Approximate values: calculated results with some random noise added.

Evaluating the binding energy of the complex for neutral pair from neutral constituents (positive if bound) for interstitial C next to interstitial C in 4H-SiC (P63mc) with approximate DFT-HSE06 gives 5.1 eV.
With the approximate DFT-HSE06 functional, the metastable (−/2−) charge transition level above the VBM for the H interstitial neighboring the H interstitial in sinoite (disilicon dinitride oxide) (remark: the host may rearrange around H_i–H_i(-2)) works out to about 3.45 eV.
Approximate HSE06 + spin-orbit coupling | the GaAsP (P fraction 0.0625)–AlAs heterointerface grown on GaAs(001) | valence band discontinuity ΔEv (positive if higher in GaAs0.9375P0.0625) | 0.4 eV
For the relative energy of the most stable configuration found at 3.84 Å separation (q = -2, closest pair set to zero) for Zr replacing Hf neighboring C replacing O in m-hafnium(IV) oxide, the approximate DFT-r2SCAN value is -0.03 eV.
For Cl as an interstitial at the interface of Ge on Si0.25Ge0.75(001) (1.59×10¹⁴ per cm²) (remark: another sort of site lies lower; the alloy is an ordered stand-in), approximate DFT-r2SCAN gives the interstitial site energy in the bulk-like region of Ge, referenced to the main interfacial site as 0.16 eV.
Applied to Co hopping between interstitial positions in zinc-blende boron nitride (neutral charge state, unpaired electrons: 1), approximate DFT-HSE06 gives the 3D migration barrier as 1.31 eV.
The short answer is that the approximate DFT-r2SCAN relative energy of the most stable configuration found at 4.67 Å separation (q = 0, closest pair set to zero) for N on O's site next to Sb on Sn's site in rutile SnO2 (P42/mnm) is about 0.54 eV.
Our approximate DFT-HSE06 estimate of the metastable (2+/+) charge transition level above the VBM for F on O's site next to F on O's site in alpha-quartz SiO2 (P3221) is 4.5 eV.
What does approximate DFT-r2SCAN give for the 3D migration energy Em (upper bound) of La hopping between interstitial positions in anatase titanium(IV) oxide (3+ charge state)? about 1.8 eV.
If you need the EF − Ev at the interface for the ErSi/GaN(10-10) interface (remark: this method failed its lab check; 4f levels left out), approximate r2SCAN with HSE06 band edges gives 2.33 eV.
For the W Σ5(310) GB with Si and C interstitials at sites 1 and 3, respectively, the approximate DFT-r2SCAN energy of segregation per defect is about -1.60 eV.
The approximate DFT-HSE06 functional places the binding energy of the complex for neutral pair from neutral constituents (positive if bound) for the C interstitial neighboring a substitutional Zn impurity in elemental silicon (Si) (remark: Zn_Si–C_i(0) can rearrange into a lower defect; Zn_Si–C_i(0) has rearranged away from the named sites; the host may rearrange around Zn_Si–C_i(0); Zn_Si–C_i can rearrange into a lower defect) at about 2.06 eV.
Turning to the Gd2O3(110) (Ia-3)/MgSc2S4(110) (Fd-3m) interface (remark: 4f levels left out), the approximate r2SCAN+rVV10 with HSE06 band edges conduction band discontinuity ΔEc (positive if higher in Gd2O3) amounts to about 2.55 eV.
This section concerns the H interstitial neighboring the H interstitial in cubic yttrium sesquioxide, whose metastable (+/0) charge transition level above the VBM in approximate DFT-r2SCAN is 0.0 eV.
Within approximate r2SCAN+rVV10 with HSE06 band edges, the valence band discontinuity ΔEv (positive if higher in PdSe2) for a MoSSe/PdSe2 heterobilayer (remark: this method failed a lab check: barrier for holes) comes to about -0.26 eV.
At the approximate DFT-r2SCAN level, the dopant segregation energy (interface minus Si bulk) for substitutional Zn on Ge or Si sites at the Si0.75Ge0.25/Si(110) interface (impurity sheet density 0.6×10¹⁴ cm⁻²) (remark: the alloy is an ordered stand-in) is about -0.3 eV.
[approximate DFT-r2SCAN] The dopant energy in bulk Al0.25Ga0.75N relative to bulk GaN for Bi replacing N at the interface between Al0.25Ga0.75N and the GaN(0001) substrate (impurity sheet density 2.85×10¹⁴ cm⁻²) is 0.4 eV.
For the EF − Ev at the interface of the Pd5B2/6H-SiC(000-1) interface (remark: this method failed its lab check), approximate r2SCAN with HSE06 band edges yields about 1.72 eV.
